Estimates for ideal, clean interfaces

orthorhombic YF3(111) on tetragonal GeO2(100)
functional: ML-estimated r2SCAN+rVV10
interfacial work of separation: 0.62 J/m²

Fm-3m TaC(100) on Cmcm Nb2B3(010)
functional: ML-estimated r2SCAN+rVV10
interfacial work of separation: 5.37 J/m²

cubic ThRh3(110) on tetragonal HfH2(112)
functional: ML-estimated r2SCAN+rVV10
interfacial work of separation: 3.99 J/m²

Pm-3m CuAu3(111) on P63/mmc Ho(0001)
functional: ML-estimated r2SCAN+rVV10
interfacial work of separation: 3.33 J/m²

hexagonal PdTe(0001) on tetragonal Nb5Se4(100)
functional: ML-estimated r2SCAN+rVV10
interfacial work of separation: 1.23 J/m²

Ta2O5(100) covered by Os(0001)
functional: ML-estimated r2SCAN+rVV10
remark: this method failed a lab check: a work of adhesion's change between two substrates
interfacial work of separation: 1.3 J/m²

cubic CoSi2(110) on hexagonal Co(0001)
functional: ML-estimated r2SCAN+rVV10
interfacial work of separation: 4.37 J/m²

Fm-3m ScSe(100) on Pnma Bi2S3(100)
functional: ML-estimated r2SCAN+rVV10
remark: this method failed a lab check: work of separation
interfacial work of separation: 1.01 J/m²

cubic CdSe(111)A on trigonal Ge2As2Te5(0001)
functional: ML-estimated r2SCAN+rVV10
interfacial work of separation: 0.29 J/m²

TiN(001) covered by Ca(001)
functional: ML-estimated r2SCAN+rVV10
remark: this method has passed no lab check, and failed one on pairs that react
interfacial work of separation: 1.06 J/m²

Cr(110) on Mo2N(100) (anti-anatase structure)
functional: ML-estimated r2SCAN+rVV10
remark: this method has passed no lab check, and failed one on pairs that react
interfacial work of separation: 3.94 J/m²

orthorhombic Nb2C(201) on W(110) [Im-3m]
functional: ML-estimated r2SCAN+rVV10
interfacial work of separation: 4.6 J/m²

cubic Cs2ZrCl6(111) on monoclinic PbTi3O7(001)
functional: ML-estimated r2SCAN+rVV10
interfacial work of separation: 0.53 J/m²

cubic Pd(100) on hexagonal GdInO3(10-10)
functional: ML-estimated r2SCAN+rVV10
remark: this method failed a lab check: work of separation
interfacial work of separation: 2 J/m²

tetragonal In(001) on cubic Co2MnSi(110)
functional: ML-estimated r2SCAN+rVV10
interfacial work of separation: 2.17 J/m²

tetragonal Mo5Si3(100) on tetragonal TaAs(001)
functional: ML-estimated r2SCAN+rVV10
interfacial work of separation: 5.14 J/m²